Machine-learning estimates, not calculations

* In (110) deposited on LuPd (100): ML-predicted r²SCAN+rVV10 work of separation 2.62 J/m2
* Sn (110) deposited on WSi2 (110): ML-predicted r²SCAN+rVV10 work of separation 1.88 J/m2